All values below are estimates from a machine-learned model of what the named method would give, not calculations or measurements. Some random noise has been added.

The complex binding energy (sum of the two neutral formation energies minus that of the neutral pair) for the In-on-Ge substitution with Ni at a site normally held by Ge as its nearest neighbour in SiGe, ordered as zinc blende (the real alloy is random), according to surrogate HSE06, is about 0.3 eV.
[surrogate r2SCAN] The bulk-to-interface segregation energy for a single H interstitial at the buried interface of Sc3In (relaxed from COD 2310365)-covered Si(110) (remark: an idealized interface) is -1.7 eV.
The predicted pair binding energy (neutral charge states, negative if unbound) for interstitial C adjacent to Hf at an interstitial site in bulk 2H-WSe2, using surrogate HSE06, is 2.2 eV.
The short answer is that the surrogate r2SCAN interface segregation energy (lowest-energy interface site minus semiconductor bulk site) for a single W interstitial placed at the Sc-on-Ge(111) interface (remark: an idealized interface) is about -3.0 eV.
Note on Sn(100) bonded to B-ended ScB2(0001) (aluminium diboride structure) with a sheet density of 1.4e15 F atoms per cm² in between (remark: this method has passed no lab check, and failed one on pairs that react): relaxed separation work (lower of the values for leaving the impurity on the film or on the substrate) with surrogate r2SCAN+rVV10 is 0.9 J/m2.
Here the interface segregation energy (lowest-energy interface site minus semiconductor bulk site) for an interstitial O atom at the interface between MgPd (relaxed from COD 1538006) and Si(111) (remark: an idealized interface) is given by surrogate r2SCAN as about -0.5 eV.
At the surrogate r2SCAN+rVV10 level, the relaxed work of adhesion for Ir(001) on B-type pentoxide-type Ta2O5(110) with 1.4e15 atoms/cm² of H where the two meet (remark: this method failed a lab check: a work of adhesion's change between two substrates) is about 0.8 J/m².
Checked the surrogate HSE06 binding energy (drop in energy from two distant neutral defects to one neutral pair) for C occupying one Zn site and F at an interstitial site side by side in zinc-blende ZnS and got about 3.56 eV.
Within the surrogate r2SCAN approximation, the dopant segregation energy (best interface site relative to the semiconductor interior, negative if the interface is preferred) for Te on a host lattice site located at the Ge(001)/WSi2 boundary (remark: an idealized interface) takes the value -2.32 eV.
With surrogate r2SCAN, the segregation energy per dopant atom for the Nb interstitial at the junction of LaGe and Si(111) (remark: an idealized interface) is about -1.82 eV.
With exchange and correlation described by surrogate r2SCAN+rVV10, the relaxed work of separation for an overlayer of K(110) on Hf-ended aluminium diboride-type HfB2(0001) with Al at an areal density of 5.4 nm^-2 at the buried interface (remark: this method has passed no lab check, and failed one on pairs that react) is 1.0 J/m².
The surrogate HSE06 data give the interstitial binding energy (relative to the existing neutral cluster and a distant neutral interstitial, positive if bound) for the defect in silicon made by adding an interstitial Hf atom to a dopant-vacancy complex of composition Al2V as 2.48 eV.
The surrogate HSE06 result for the binding energy (separated minus paired, all defects neutral) of Li at a site normally held by Sr with a single C interstitial as its nearest neighbour in SrTiO3 is 2.51 eV.
This section concerns SiGe containing one F atom in an interstitial position and the C-on-Ge substitution as nearest neighbours, whose binding energy (cost of moving the two defects far apart, all species neutral) in surrogate HSE06 is 0.33 eV.
At the surrogate HSE06 level, the binding energy for a defect pair in Ge with substitutional P on the Ge site next to interstitial Mo (remark: all defects neutral) is 0.4 eV.
Question: For an interface holding O impurities at 8.3e14 cm⁻² between Cu(111) and rutile-type MgF2(100) (remark: this method failed a lab check: a work of adhesion's change between two substrates), what is the separation energy per unit area (after relaxation, impurity kept on the side that minimizes the energy) in surrogate r2SCAN+rVV10? Answer: 0.8 J/m².
The full dissociation energy (cost of separating the cluster into a vacancy and individual dopants, all neutral) for a vacancy decorated with two In and two S on adjacent substitutional sites in germanium, according to surrogate HSE06, is 6.16 eV.
